Every entry in this file is a machine-learned estimate of what the listed functional would return, not a calculated or measured result. Some random noise has been added.

The predicted complex binding energy (energy released on pairing) for neutral pair from neutral constituents for the vacancy–Au complex (V_O–Au_i) in monoclinic hafnium dioxide (P2_1/c), using ML-estimated hybrid DFT (HSE06), is about 5.7 eV.
The short answer is that the ML-estimated DFT (r2SCAN) segregation energy for interstitial chlorine placed at the CaSi-on-Ge(100) interface (remark: an idealized interface) is -4.44 eV.
For the total association energy (energy released when the vacancy and all dopants come together, all species neutral) for the Ga4V complex in α-Ge, the ML-estimated hybrid DFT (HSE06) value is 2.41 eV.
The ML-estimated hybrid DFT (HSE06) functional places the E_b for neutral pair from neutral constituents (positive = bound) for vanadium incorporated on the aluminum sublattice adjacent to antimony incorporated on the oxygen sublattice in alpha-aluminium oxide at 4.8 eV.
